Machine-learning estimates, not calculations

Im-3m V(100) on Pm-3n W(111) by ML-r²SCAN+rVV10 → ideal work of separation (W_sep) 5.74 J m-2
P-6m2 WC(10-10) on Pnma LaYO3(001) by ML-r²SCAN+rVV10 (remark: this method failed a lab check: work of separation) → ideal work of separation (W_sep) 1.82 J m-2
Fm-3m PaN(111) on Pm-3m TmAu(110) by ML-r²SCAN+rVV10 → ideal work of separation (W_sep) 2.71 J m-2
film of bcc Cs(100) on cubic LaZn(100) by ML-r²SCAN+rVV10 → ideal work of separation (W_sep) 0.61 J m-2
film of α-Ta(100) on rhombohedral TlSbTe2(10-14) by ML-r²SCAN+rVV10 (remark: this method failed a lab check: work of separation) → ideal work of separation (W_sep) 2.98 J m-2
film of orthorhombic V3B4(110) on hexagonal AlB2(10-12) by ML-r²SCAN+rVV10 → ideal work of separation (W_sep) 3.95 J m-2
film of hexagonal NiSb(10-10) on tetragonal MoO2(101) by ML-r²SCAN+rVV10 → ideal work of separation (W_sep) 1.3 J m-2
film of cubic CoAl(110) on orthorhombic perovskite BaTiO3(100) by ML-r²SCAN+rVV10 (remark: this method failed a lab check: work of separation) → ideal work of separation (W_sep) 1.96 J m-2
film of cubic InP(100) on NaCl-type KH(110) by ML-r²SCAN+rVV10 → ideal work of separation (W_sep) 1.12 J m-2
Pd(111) on VSi2(11−21) (C40 structure) by ML-r²SCAN+rVV10 (remark: this method has passed no lab check, and failed one on pairs that react) → separation work 4.37 J m-2
film of tetragonal LaOCl(001) on monoclinic BiVO4(010) by ML-r²SCAN+rVV10 → ideal work of separation (W_sep) 0.29 J m-2
film of scheelite-type CaWO4(112) on tetragonal CuGaSe2(101) by ML-r²SCAN+rVV10 → ideal work of separation (W_sep) 0.5 J m-2
Pt(001)/BaO-ended BaSnO3(001) interface by ML-r²SCAN+rVV10 (remark: this method failed a lab check: a work of adhesion's change between two substrates) → separation work 1.2 J m-2
film of orthorhombic Hf3AlN(021) on cubic SrO(100) by ML-r²SCAN+rVV10 (remark: this method failed a lab check: work of separation) → ideal work of separation (W_sep) 1.15 J m-2
film of tetragonal TiGa3(001) on tetragonal Cr5B3(001) by ML-r²SCAN+rVV10 → ideal work of separation (W_sep) 5.58 J m-2
Ba(110)/NiSi(011) interface by ML-r²SCAN+rVV10 (remark: this method has passed no lab check, and failed one on pairs that react) → separation work 2.28 J m-2